Estimates, from a fitted model

Columns: ML-estimated forbidden gap [eV]; ML-estimated static dielectric constant; ML-estimated volume per atom [Å³]; ML-estimated thermal conductivity κ [W/(m K)]
As2 In1 Rb3 0.90 10.6 37 0.94
In1 O2 Tl1 2.38 23.9 15.9 2.93
BaSn₀.₁Ti₀.₉B₂O₆ 3.32 15.2 12.0 2.90
SeS0.95Te0.05 2.04 8.3 27 1.36
Ga4 K14 O13 3.93 8.3 18.5 1.87
Cs₂Au₀.₅Li₁.₅Se₃ (C2/c) 1.52 8.4 32 0.500
B4H4Li2O9 7.17 5.7 8.5 2.23
Br6 Cs2 Re1 (Fm3̄m) 2.06 6.5 34 0.57
Na₂.₉₆Cs₀.₀₄Ta₂PSe₁₁ 1.67 11.4 26 0.78
Ag2 Ga8 S4 Te12 Zn3 1.66 11.1 27 1.15
KBi3(ClO2)2 3.18 22.1 20 1.05
MgCr₀.₆₇Co₁.₃₃O₄ 1.58 9.9 10.8 3.45
Fe2Te0.75Se2.25O9 2.33 14.4 13.9 2.18
CsPbCl1.63Br1.37 2.64 25.4 37 0.365
Li₁.₉₆Te₀.₀₄CsSb 1.37 12.4 30 1.40
Ba0.15Pb0.85WO4 4.03 24.7 15.1 1.45
Rb4Mn2Ge5Te12 1.01 11.5 35 0.66
K₀.₄₅₁Sr₀.₉₉₈Ce₀.₀₀₁P₁.₅₅O₄ 6.07 7.5 15.4 1.64
Na2 Ni2 O11 Si4 4.97 6.8 10.7 5.1
ZnCu₂Si₀.₂₅Sn₀.₇₅S₄ (I4̄) 1.72 10.2 19.5 3.02
Ba1.9Eu0.1InSbSe5 1.93 22.7 30 0.53
Cs3 Ho3 S1 Se7 1.93 11.3 32 0.73
P2 Rb1 S6 Sb1 2.85 13.0 25 0.91
Cd₀.₂Ga₀.₉Sb₀.₈Te₀.₁ 0.69 16.1 29 4.10